Properties predicted by machine learning for known or invented materials (not calculations):

formula, symmetry, theory, remark, result
TiCoPdZn, "P4mm, No. 99", ML-DFT-r2SCAN, -, formation energy per atom -0.45 eV per atom
"P4/nmm BiOF(001) on R-3c Al2O3(01-12), fit 2", -, ML-r2SCAN+rVV10, this method failed a lab check, separation work 1.19 J/m^2